# Neural-network predictions (not simulated directly)

ML-r²SCAN gives NbVW [Imma] a bulk resistivity × electron mean free path of 15.0 ×10⁻¹⁶ Ω m².
ML-r2SCAN+rVV10 gives RhAg2Br6 [P-31m] a bulk resistivity × electron mean free path of 37.7 ×10⁻¹⁶ Ω m².
ML-r²SCAN gives CoFeVSi [F-43m] a bulk resistivity × electron mean free path of 37.4 ×10⁻¹⁶ Ω m².
ML-r²SCAN gives Pd3Se4 [Fd-3m] a bulk resistivity × electron mean free path of 27.6 ×10⁻¹⁶ Ω m².
ML-r²SCAN gives Ga2Pd2Mg [C2/c] a bulk resistivity × electron mean free path of 17.4 ×10⁻¹⁶ Ω m².
ML-r2SCAN+rVV10 gives RhPd5S12 [C2/m] a bulk resistivity × electron mean free path of 64.5 ×10⁻¹⁶ Ω m².
ML-r²SCAN predicts that GaNi9Ta2 [P4/mmm] has a bulk resistivity × electron mean free path of 22.3 ×10⁻¹⁶ Ω m².
ML-r²SCAN predicts that Ga3LaO3 [P-1] has a bulk resistivity × electron mean free path of 69 ×10⁻¹⁶ Ω m².
ML-r²SCAN gives Mn3Ir2Sr [Cmcm] a bulk resistivity × electron mean free path of 27.0 ×10⁻¹⁶ Ω m².
ML-r²SCAN gives FeTi2N [Cmcm] a bulk resistivity × electron mean free path of 16.3 ×10⁻¹⁶ Ω m².
ML-r²SCAN gives PdIr7Ni3Y4 [P4/m] a bulk resistivity × electron mean free path of 15.3 ×10⁻¹⁶ Ω m².
ML-r2SCAN+rVV10 gives AgSn3Pt2 [P-3m1] a bulk resistivity × electron mean free path of 12.8 ×10⁻¹⁶ Ω m².
ML-r²SCAN gives Y2LaP2Ge2 [R-3m] a bulk resistivity × electron mean free path of 27.4 ×10⁻¹⁶ Ω m².
ML-r²SCAN gives InIr2Ta2 [P4/mbm] a bulk resistivity × electron mean free path of 16.6 ×10⁻¹⁶ Ω m².
ML-r²SCAN predicts that Co2AlY2 [Immm] has a bulk resistivity × electron mean free path of 20.5 ×10⁻¹⁶ Ω m².
ML-r²SCAN predicts that Rh2VHf3 [Cmmm] has a bulk resistivity × electron mean free path of 20.2 ×10⁻¹⁶ Ω m².
ML-r²SCAN gives SnAg4Mg2Ba [R-3m] a bulk resistivity × electron mean free path of 19.5 ×10⁻¹⁶ Ω m².
ML-r²SCAN predicts that Ba2CaSi6Ni3 [P2/m] has a bulk resistivity × electron mean free path of 21.2 ×10⁻¹⁶ Ω m².
ML-r²SCAN gives KRbCo26 [P-31m] a bulk resistivity × electron mean free path of 15.3 ×10⁻¹⁶ Ω m².
ML-r²SCAN gives V3CrB4PdRu [P-6m2] a bulk resistivity × electron mean free path of 17.0 ×10⁻¹⁶ Ω m².
ML-r²SCAN gives Ga2AuNiSr [P4/nmm] a bulk resistivity × electron mean free path of 12.8 ×10⁻¹⁶ Ω m².
ML-r²SCAN predicts that NiMn2Al [P4/mmm] has a bulk resistivity × electron mean free path of 13.8 ×10⁻¹⁶ Ω m².
ML-r²SCAN gives AlMo2TiC2 MAX phase a bulk resistivity × electron mean free path of 15.6 ×10⁻¹⁶ Ω m².
ML-r²SCAN gives Al2PdNa [Fm-3m] a bulk resistivity × electron mean free path of 11.9 ×10⁻¹⁶ Ω m².